Wherever a method is named below, the value is a machine-learned estimate of what it would give, not a calculation or measurement. Some random noise has been added.

ML-predicted r2SCAN predicts the best-site segregation energy (interface minus semiconductor interior) for the Ga-on-Si substitution at the buried interface of YRh2 (relaxed from COD 1537870)-covered SiGe(001) (remark: an idealized interface) to be -0.6 eV.
As for LaGe on Ge(001) with Mo at an interstitial site at the interface (remark: an idealized interface), the dopant segregation energy (positive if the dopant prefers the semiconductor interior to every interface site) with ML-predicted r2SCAN comes out at -2.0 eV.
What does ML-predicted r2SCAN give for the dopant segregation energy (positive if the dopant prefers the semiconductor interior to every interface site) of substitutional Al at the Pd/Si(001) interface (remark: an idealized interface)? -1.91 eV.
Based on ML-predicted r2SCAN, the segregation energy (energy change on moving the dopant from inside the semiconductor to its most stable interface site) for a substitutional Al atom where MoB (relaxed from COD 9008953) meets SiGe(001) (remark: an idealized interface) is estimated at about -0.95 eV.
For the interfacial segregation energy (energy at the preferred interface site, taking the semiconductor interior as zero) of the ScRh3/Si(110) interface with substitutional Sn (remark: an idealized interface), ML-predicted r2SCAN yields about -0.69 eV.
For the Na_i defect at the Pt2Ge/Ge(001) interface (remark: an idealized interface), we find the ML-predicted r2SCAN energy of segregation (dopant at the optimal interface site minus dopant in the semiconductor) to be about -1.2 eV.
Going by ML-predicted r2SCAN, the segregation energy for an interstitial Pd atom placed at the Ta5Si3 (relaxed from COD 1528331)-on-Ge(001) interface (remark: an idealized interface) should be -1.5 eV.
For the segregation energy per atom (most stable interface position minus a position inside the semiconductor) of the Al_i defect in the interfacial region of Zr5Si3/Si(111) (remark: an idealized interface), ML-predicted r2SCAN yields about -2.4 eV.
For Cr3Si on SiGe(001) with Al on a host lattice site at the interface (remark: an idealized interface), the segregation energy (best interface site versus semiconductor bulk, negative values favour pile-up) expected from ML-predicted r2SCAN is -0.80 eV.
If you need the best-site segregation energy for interstitial Pt at the plane of contact between ZrSi and Si(110) (remark: an idealized interface), ML-predicted r2SCAN gives about -2.3 eV.
Next is the amorphous SnO2/Si(001) heterointerface hosting one Ga atom in place of a host Si atom (remark: an idealized interface; a learned potential made the glass), where ML-predicted r2SCAN puts the bulk-to-interface transfer energy (dopant energy at the best interface site minus that in the semiconductor) at about 0.2 eV.
In this work, the solute segregation energy (energy with the dopant at its preferred interface site less that with it in the semiconductor) for a single Bi atom replacing Si at the Ta2Si/SiGe(001) interface (remark: an idealized interface) at the ML-predicted r2SCAN level is -0.4 eV.
For a system consisting of a single Au interstitial located at the Ge(110)/MoSi2 (MoSi2 type) boundary (remark: an idealized interface), the ML-predicted r2SCAN segregation energy per atom (most stable interface position minus a position inside the semiconductor) is about -2.3 eV.
For Sb at a site normally held by Si in the interfacial region of Au3Cu (relaxed from COD 1510492)/Si(001) (remark: an idealized interface), the segregation energy (energy change on moving the dopant from inside the semiconductor to its most stable interface site) expected from ML-predicted r2SCAN is -0.69 eV.
The energy of segregation (dopant at the optimal interface site minus dopant in the semiconductor) obtained with ML-predicted r2SCAN for a single Ta interstitial in the interfacial region of amorphous Ti0.6Zn0.4O1.6/SiGe(001) (remark: an idealized interface; a learned potential made the glass) is -2.3 eV.
The short answer is that the ML-predicted r2SCAN interfacial segregation energy (energy at the preferred interface site, taking the semiconductor interior as zero) for the Zr_i defect at the Si(001) face beneath a layer of amorphous La0.8Si0.2O1.6 (remark: an idealized interface; a learned potential made the glass) is -0.01 eV.
If you need the best-site segregation energy for one Cl atom in an interstitial position at the interface of Ge(001) with an overlayer of Bi (remark: an idealized interface), ML-predicted r2SCAN gives -3.6 eV.
ML-predicted r2SCAN puts the interface segregation energy (referenced to the dopant inside the semiconductor, negative if the best interface site attracts it) for the Zr_i defect in the interfacial region of Er (hcp)/Si(110) (remark: an idealized interface) at -2.3 eV.
